Estimates, from a fitted model

ML-estimated volume per atom [Å³]:
NiSO<sub>3</sub> is 11.1
Er<sub>10</sub>Mg<sub>3</sub>Rh is 28
GdCuTe2BrS6 is 25
NaYTiO<sub>4</sub> is 12.4
Ba<sub>2</sub>NbSe<sub>2</sub>BrO<sub>8</sub> (P2<sub>1</sub>, monoclinic) is 17.7
CoPH5C4N2O4 is 10.7
BaY6Hf3B6O24F2 is 11.8
Nd<sub>2</sub>Te<sub>2</sub>S<sub>2</sub>O<sub>13</sub> is 14.2
Pbcm RbAs5O13 is 13.2
Ca<sub>3</sub>Si<sub>2</sub>Ni<sub>3</sub>Ge<sub>5</sub> is 17.9
Hf3As12Ni16Te5 is 16.0
Y<sub>6</sub>Cl<sub>10</sub>Pd is 27
K<sub>2</sub>Si<sub>6</sub>O<sub>13</sub> is 12.8
K3FeSb6C6 is 25
NdGa<sub>3</sub>Pd is 18.8
K3B6VO13 is 12.8
TlBC<sub>4</sub>NF<sub>9</sub> is 14.3
BrLuO<sub>3</sub>Sr is 17.4
C<sub>5</sub>H<sub>7</sub>Cl<sub>3</sub>AgO<sub>2</sub>V is 13.1
NaPIrS<sub>4</sub> is 22
F<sub>3</sub>GaH<sub>2</sub>O<sub>2</sub>Sn is 11.6
I4/mmm Cs1.4Na0.6HgF4 is 19.1
EuB<sub>7</sub>BrO<sub>18</sub> is 13.5
GeKPrS<sub>4</sub> (P2<sub>1</sub>, monoclinic) is 26
K<sub>14</sub>Cr<sub>1.9</sub>Mo<sub>0.1</sub>N<sub>8</sub>O is 22
Sn0.97Cd0.03O2 is 11.9
Fm-3m In6Ga2HfO8 is 16.1
HgRu<sub>2</sub>C<sub>5</sub>Cl<sub>6</sub>O<sub>5</sub> is 21
AsSiOs<sub>2</sub> (Fm-3m, cubic) is 14.2
Nd<sub>2</sub>Mg<sub>2</sub>SiO<sub>7</sub> is 12.0
AsCuH<sub>5</sub>C<sub>2</sub>O<sub>4</sub> (Pmn2<sub>1</sub>, orthorhombic) is 10.4
Ca2MnZn2As2O2 is 16.4